- In3Ir2Ti7 (space group No. 65): ML-r²SCAN shear modulus G 61 GPa
- Mg2Mn3O8 (100) (space group No. 12), from the bulk band edges: ML-HSE06 ionisation energy 6.57 eV
- tricalcium silicate (Ca3SiO5) (space group No. 130), (101) slab: ML-r²SCAN specific surface energy 1.15 J/m^2
- IrNPr3 (space group No. 221): ML-HSE06 (remark: 4f levels left out) estimated VBM–CBM gap 0.00 eV
- Mg0.0625Cd0.0625Zn0.875O/Mg0.125Cd0.25Zn0.625O on ZnO(0001): ML-HSE06 + SOC (remark: this method failed a lab check) band offset CBM(second layer) − CBM(first layer) -0.32 eV
- amorphous Zr80Co20 oxide: ML-r²SCAN with HSE06's shift (remark: a learned potential made the glass; this method failed a lab check) estimated Tauc gap 4.41 eV
- P63/mmc Ta2GaC(0001) on Pmmn CuTe(001): ML-r²SCAN+rVV10 (remark: this method failed a lab check) ideal work of separation 2.16 J/m^2
- Ga8Ge9S83 glass: an ML model of a learned potential mass density ρm 2.30 g/cm3